Estimates from a network trained on simulations for possibly hypothetical materials (not first-principles results)

Formula, Symmetry, Case, Functional, Remark, Result
"TaN(10-11) (P-6m2)/SrN2O6(100), coincidence cell 2", -, -, ML-r²SCAN+rVV10, this method failed a lab check, work of separation 4.7 J/m^2
Y2GeTe4, "R-3m, #166", (0001) face, ML-r²SCAN+D4, -, IP 5.9 eV
MgTa4CdO8, P21, -, ML-r²SCAN+rVV10, -, shear modulus G 85 GPa
CaZnTi2O6, "Immm, #71", -, ML-HSE, -, electronic dielectric constant 4.7
Mg2Si3Sn2N8, "Pbca, #61", "vacant tin site, in the growth that favours it most", ML-r²SCAN with HSE06 band edges, further charges may be stable, formation energy with the Fermi level at midgap 6.4 eV
TaNbSi2Sb2, P4mm, -, ML-r²SCAN, -, bulk modulus K 147 GPa
K3Ca3Sn4Te12Pb11, "P-3m1, #164", (0001) face, ML-r²SCAN, -, γ_surf 0.2 J/m^2
Au2InSn2, "P63/mmc, #194", -, ML-r²SCAN, without LO-TO splitting, top zone-centre optical mode 151 1/cm
Cd2ZnS3, "Imm2, #44", (130) face, ML-r²SCAN+rVV10, -, γ_surf 0.7 J/m^2
AlAsP (P content 37.5%)/Zn0.125Mg0.875S0.0625Se0.9375 interface (substrate: GaSb(110)), -, -, ML-HSE06 with spin–orbit coupling, this method failed a lab check, VBO (AlAs0.625P0.375 relative to Zn0.125Mg0.875S0.0625Se0.9375) 1.4 eV
"crystalline Au3Cu deposited on ZrO2, interfacial oxygen 7 nm⁻²", -, -, ML-r²SCAN, a learned potential made the glass; this method failed a lab check, effective workfunction Φ_eff 6.2 eV
Co3Ge6P4Ru3, "P-6m2, #187", -, ML-r²SCAN+rVV10, -, predicted band gap 0.0 eV
GeZr3O8, I-42m, interstitial Zr, ML-DD-RSH-CAM, further charges may be stable, charge-state transition level (+1/0) referenced to the VBM 5.2 eV
"Pnma PdSi(101) on Fm-3m La(100), fit 2", -, -, ML-r²SCAN+rVV10, this method failed a lab check, work of separation 2.9 J/m^2
CuZr deposited on Al2O3, -, -, ML-r²SCAN, a learned potential made the glass; this method failed a lab check, effective workfunction Φ_eff 3.7 eV
ScAs (scandium arsenide), "Fm-3m, #225", "neutral vacant scandium site, Sc-rich", ML-r²SCAN+rVV10, -, formation enthalpy 6.0 eV
Cd3ZnBe2S6, "I-42d, #122", "(116) face, from the bulk band edges", ML-HSE, -, IP 6.8 eV
Fm-3m SrF2(111) on R-3 NiTiO3(0001), -, -, ML-r²SCAN+rVV10, this method failed a lab check, work of separation 0.8 J/m^2
LaMgCuGa2, I-4m2, (116) surface, ML-r²SCAN, -, γ_surf 1.1 J/m^2
B3ICl7, "P3m1, #156", -, ML-r²SCAN+rVV10, -, valence-band hole effective mass 10 m_e
amorphous SiO2/HfO2 with an oxide layer of 50% Be and 50% Ce, -, -, ML-r²SCAN, a learned potential made the glass; this method failed a lab check; the HfO2 is largely crystalline, ΔV_th -0.32 V
Ag9Cu3Na4O16, P1, -, ML-r²SCAN, -, bulk modulus K 72 GPa
Ca2Pt2Ge, Immm, -, ML-r²SCAN, -, bulk modulus K 91 GPa
LiGe, "Cmcm, #63", (111) face, ML-RPBE, -, energy of adsorption of OH (GGA-RPBE) -0.8 eV
Y3Ru4Zn, "R-3m, #166", (01-12) face, ML-r²SCAN, -, WF 3.2 eV
InP (indium phosphide), "F-43m, #216", phosphorus-site selenium, "an ML model of the study of a defect (r²SCAN+rVV10, against HSE06's band edges)", further charges may be stable, ΔH_f of the defect at E_F = E_VBM + E_g/2 in its most favorable growth limit -0.1 eV
TlTa(BO3)2, "R-3, #148", (0001) face, ML-r²SCAN, -, IP 6.0 eV
TbMg(100) on top of Ca5P3O12F(0001), -, -, ML-r²SCAN+rVV10 with HSE06 band edges, this method failed a lab check; 4f levels left out, n-type barrier height 1.8 eV
SrSn4(AsO4)6, "R-3, #148", at 300 K, ML-r²SCAN, -, lattice thermal conductivity κ_pure of isotopically pure material 1.3 W m⁻¹ K⁻¹
CaRh3P2, "C2/m, #12", -, ML-r²SCAN, -, ρ(300 K) 78 μΩ cm
RhP (rhodium monophosphide), "I41md, #109", "P_Rh–Rh_P double antisite, charge: 0", ML-r²SCAN, -, formation energy of a close antisite pair 3.2 eV
Sr4Sn3Te2PbSe6, "P-1, #2", -, ML-r²SCAN+rVV10, -, shear modulus G 22 GPa